Q: What does ML-r2SCAN+rVV10 give for R-3m Ba3As2O8(01-12) on P42/nmc Zn3P2(001) (remark: this method failed a lab check)?
A: The separation work is 0.75 J m-2.

Task: estimate the ML-r2SCAN+rVV10 result for AlGaN2(010) [wurtzite (10-10)] on top of orthorhombic BiVO4(001) (remark: this method failed a lab check).
Answer: separation work 1.38 J m-2

Task: estimate the ML-r2SCAN+rVV10 result for I4/mmm Na4OI2(001) on Pnnm Bi2O2S(021) (remark: this method failed a lab check).
Answer: separation work 0.32 J m-2

Q: What does ML-r2SCAN+rVV10 give for Fm-3m Cu(100) on Fm-3m HgPo(110) (remark: this method failed a lab check)?
A: The separation work is 1.86 J m-2.

Q: What does ML-r2SCAN+rVV10 give for Im-3m Nb(100) on Pm-3m KMgH3(100) (remark: this method failed a lab check)?
A: The separation work is 1.07 J m-2.

Q: What does ML-r2SCAN+rVV10 give for Ba2SnO4(001) on top of SrS(100), fit 2 (remark: this method failed a lab check)?
A: The separation work is 0.51 J m-2.

Task: estimate the ML-r2SCAN+rVV10 result for AgBr(100) on top of Xe(100) (remark: this method failed a lab check).
Answer: separation work 0.20 J m-2

Task: estimate the ML-r2SCAN+rVV10 result for Ga2Te5(100) on top of CdGeAs2(110) (remark: this method failed a lab check).
Answer: separation work 0.37 J m-2